Machine-learning estimates, not calculations

compound & symmetry & system & functional & remark & result \\
\hline
alpha-quartz SiO2 & P3221 & Ca_Si-Si_i pair & surrogate HSE06 & shallow levels aren't counted & energy of the +1/0 transition above the valence band top 3.57 eV \\
germanium & - & Ge monovacancy and the Zn-on-Ge substitution on neighbouring sites & surrogate HSE06 & - & binding energy (positive if they attract) (Zn_Ge(-2) + v_Ge(0) + h⁺ → Zn_Ge–v_Ge(-1)) 1.28 eV \\
θ-Al2O3 & - & As_i in charge state +1 & ML-r2SCAN & - & hopping barrier for long-range diffusion 0.5 eV \\
rutile GeO2 & - & interstitial Se atoms in charge state +2 & ML-estimated r2SCAN & - & migration barrier 1.08 eV \\
3C-SiC & - & vacancy-assisted Co on Si sites (with V_Si) [+1] & estimated HSE06 & - & migration enthalpy 5.85 eV \\
HfZrO4 & Pc & interstitial Ca atoms, q = +2, ordered ferroelectric & ML-estimated HSE06 & - & migration barrier 2.1 eV \\
wurtzite GaN & - & Ag_Ga-B_Ga complex & ML-estimated HSE06 & shallow levels aren't counted & depth of the -1/-2 level below the CBM 1.45 eV \\
HfO2 & P21/c & S hopping via vacancies, monoclinic, on O's site, paired with a vacancy of O, charge -2 & estimated r2SCAN & - & activation energy for migration 3.35 eV \\
diamond cubic Si & Fd-3m & Ge on the Si site paired with P replacing a Si atom & ML-estimated HSE06 & - & binding energy (Fermi level at the conduction band's bottom) -0.01 eV \\
hafnon, HfSiO4 & - & substitutional Zr on the Si sublattice paired with an O vacancy & ML-predicted HSE06 & - & pair binding energy at total charge +2 1.08 eV \\
GaP & - & vacancy-assisted Cu on Ga sites (with V_Ga) in the -5 charge state, zinc-blende & estimated HSE06 & - & long-range migration barrier 2 eV \\
bulk 2H-WSe2 & - & diffusing Sb interstitials in charge state 0 & estimated r2SCAN & - & long-range migration barrier 1.16 eV \\
zinc-blende AlAs & - & nearest-neighbour configuration of a single Li atom replacing Al and an empty As lattice site & ML-predicted HSE06 & - & complex binding energy for total charge +1 2.4 eV \\
GaSb & F-43m & mobile interstitial Mo with charge +1, zinc-blende & ML-r2SCAN & - & migration enthalpy 0.93 eV \\
tetragonal SnO & - & substitutional Sn on the O site next to Sc substituting for Sn & ML-HSE06 & - & pair binding energy (Sc_Sn(+1) + Sn_O(+2) + h⁺ → Sc_Sn–Sn_O(+4)) 1.75 eV \\
zircon, ZrSiO4 & - & 1NN complex of Cd occupying one Si site with the Re-on-Zr substitution & ML-HSE06 & shallow levels aren't counted & ε(+3/+2) referenced to the valence band edge 0.24 eV \\
tungstenite (WS2) & P63/mmc & As on W's site next to Ti on W's site & ML-HSE06 & shallow levels aren't counted & thermodynamic -2/-3 level above the valence band 1.26 eV \\
Cu2O & Pn-3m & In in interstitial configuration in charge state +1, cuprite & ML-r2SCAN & - & hopping barrier for long-range diffusion 0.43 eV \\
β-Ga2O3 & - & Mo at a site normally held by Ga immediately neighbouring interstitial Ga & surrogate HSE06 & shallow levels aren't counted & thermodynamic charge transition level (+4/+3) from the valence band 1.75 eV \\
cubic Y2O3 & Ia-3 & Sn_Y-Ni_i complex & ML-predicted HSE06 & shallow levels aren't counted & +3/+2 charge-state transition energy above the VBM 1.57 eV \\
crystalline InGaZnO4, with Ga and Zn ordered in rows & - & mobile interstitial Ca in charge state +2 & ML-r2SCAN & - & diffusion barrier 1.16 eV \\
w-AlN & - & As at a site normally held by N directly beside substitutional B on the Al site & ML-predicted HSE06 & - & complex binding energy, As_N(0) + B_Al(0) → As_N–B_Al(0) 1.19 eV \\
bixbyite In2O3 & - & Hf replacing an In atom paired with a S atom occupying an O site & ML-HSE06 & shallow levels aren't counted & +5/+3 level, VBM-referenced 0.54 eV \\
B4 ZnO & - & Re on the Zn sublattice directly beside S occupying one O site & surrogate HSE06 & shallow levels aren't counted & +2/+1 thermodynamic level below the CBM 0.61 eV \\
rhombohedral perovskite LaAlO3 & - & first-neighbour pair formed by the W-on-Al substitution and P at a site normally held by La & estimated HSE06 & - & fixed-charge binding energy for P_La(+2) + W_Al(+3) → P_La–W_Al(+5) 0.05 eV \\
anatase TiO2 & - & F_O-Na_i pair & estimated HSE06 & - & binding energy of the complex formed via F_O(+1) + Na_i(+1) → F_O–Na_i(+2) -0.11 eV \\
fluorite CaF2 & - & phosphorus on the fluorine site beside lithium replacing a calcium atom & estimated HSE06 & shallow levels aren't counted & ε(+1/0) referenced to the valence band edge 4.35 eV \\
BeO & P63mc & Sc interstitial carrying total charge +3, wurtzite & ML-estimated r2SCAN & - & activation energy for migration 1.93 eV \\
Sc2O3 & Ia-3 & interstitially diffusing Pt [0], bixbyite & ML-HSE06 & - & long-range migration barrier 1.52 eV \\
zinc-blende GaAs & - & La_Ga-H_i pair & ML-predicted HSE06 & - & Fermi-level-dependent binding energy at mid-gap 0.36 eV \\
SiGe, ordered as zinc blende (the real alloy is random) & - & Ta_Si-H_i complex & ML-estimated HSE06 & - & energy released by the reaction Ta_Si(0) + H_i(-1) → Ta_Si–H_i(-1) 0.55 eV \\
Si3N4 & P63/m & interstitial Sr diffusion, β-phase, charge +2 & ML-HSE06 & - & activation energy for migration 0.23 eV \\